VAu2GdO4 (space group P-3m1) was studied in ML-r²SCAN+U, where its electronic density of states at the Fermi level N(E_F) equals 0.184 per eV per atom.